Machine-learning estimates, not calculations

When mobile interstitial Br [+3] in ZnS [F-43m] (zinc-blende) is calculated with ML-estimated HSE06, the long-range migration barrier is 1.22 eV.